Q: What does ML-RPBE give for the (211) Pd3Ge surface (I4/mcm)?
A: The vacuum work function is 4.5 eV.

Q: What does ML-HSE06 give for NiSb2O4 (P4122)?
A: The ε_inf is 4.6.

Task: estimate the ML-r²SCAN+rVV10 with HSE06 band edges result for the AlGaAs2 (001) [P-4m2] [zincblende (100)]/AlP (100) [F-43m] interface, coincidence cell 4.
Answer: valence band lineup (film measured from the substrate) 0.7 eV

Q: What does ML-r²SCAN+rVV10 give for a Pd (111)/PtCoO2 (01−12) stack (remark: this method failed a lab check)?
A: The work of interfacial separation per unit area is 2.3 J m-2.